compound & space group & theory & states at the Fermi level [per eV per atom] \\
\hline
monoclinic Pr₃Co₂Ga₃ & C2/m & ML-r2SCAN & 0.54 \\
Te3PtAu & P21/m & ML-r2SCAN & 0.37 \\
CaBaPt4 & F-43m & ML-r2SCAN & 0.71 \\
tetragonal Sc₂MgIr₅B₂ & P4/mbm & ML-r2SCAN & 0.30 \\
Ta24MnAl16Cr7C8 & Imm2 & ML-r2SCAN & 0.33 \\
Sc3MnAl3 & C2/m & ML-r2SCAN & 0.60 \\
cubic HfCu₃Al₄O₁₂ & Im-3 & ML-r2SCAN+U & 0.37 \\
Ti3Cr6C7H2 & P-31m & ML-r2SCAN & 0.32 \\
orthorhombic BiS₃ & Pmmn & ML-r2SCAN & 0.17 \\
orthorhombic DyCdCo₃Ag₃Pd₂₂ & Pmma & ML-r2SCAN & 0.71 \\
monoclinic Ce₈In₂Ge & C2/m & ML-r2SCAN & 1.3 \\
tetragonal SrCu₄Sn₂ & I4/mcm & ML-r2SCAN & 0.28 \\
rhombohedral Sr₂CuGe & R3m & ML-r2SCAN+rVV10 & 0.64 \\
Ba2La4Sc2PtO & Fm-3m & ML-r2SCAN & 0.9 \\
tetragonal SrIr₃In₄ & P4/mmm & ML-r2SCAN & 0.53 \\
trigonal Ba₂Pd₃AuGa₄ & P-3m1 & ML-r2SCAN & 0.54 \\
orthorhombic LaTiMg₄ & Cmcm & ML-r2SCAN & 0.57 \\
monoclinic Mg₂GaGe & P2₁/m & ML-r2SCAN & 0.21 \\
orthorhombic Ca₃Ni₂In₄ & Fmmm & ML-r2SCAN & 0.55 \\
rhombohedral Cu₃HgCr₈S₁₆ & R3m & ML-r2SCAN & 0.35 \\
Sb2LiSn2 & P-1 & ML-r2SCAN & 0.18 \\
monoclinic Ba₂Ti₂P₂N & C2/m & ML-r2SCAN & 0.47 \\
tetragonal Sr₂ScNi₃Si₄ & P-4m2 & ML-r2SCAN & 0.49 \\
orthorhombic RuCoB & Pmma & ML-r2SCAN & 0.68 \\